Estimated by a model fitted to DFT

Crystal	Space group	System	Functional	Remark	Result
β-Si3N4	P63/m	extra, interstitial Mn atom beside a H atom at an interstitial site	ML-predicted HSE06	shallow levels aren't counted	-1/-2 level, VBM-referenced 5.63 eV
4H-SiC	-	nearest-neighbour pair of a single S atom replacing Si and the As-on-Si substitution	ML-estimated HSE06	shallow levels aren't counted	E(+1/0) − E_VBM 3.04 eV
diamond (C)	-	S_C-Li_i complex	ML-predicted HSE06	shallow levels aren't counted	ε(+3/+2) − E_V 0.65 eV
wurtzite GaN	-	interstitial Fe atom adjacent to As on the N sublattice	ML-HSE06	shallow levels aren't counted	thermodynamic charge transition level (+3/+2) from the valence band 0.18 eV